Surrogate-model predictions for possibly hypothetical materials (not calculations):

[ML-r2SCAN] Fe2 Ge2 Tb1 [I4/mmm, No. 139]: plasma frequency = 3.89 eV
[ML-r²SCAN+rVV10] Bi4 Ge1 Mn3 S13 Sb2 [P-1, No. 2]: energy of formation = -0.56 eV/atom
[ML-r²SCAN+rVV10] AuIn2(111)/monolayer GaS: unrelaxed work of separation = 0.28 J/m²
[ML-r²SCAN+rVV10 with HSE06 band edges] CaCN2(11-20)/hexagonal MoTe2(0001): valence offset (film less substrate) = -0.15 eV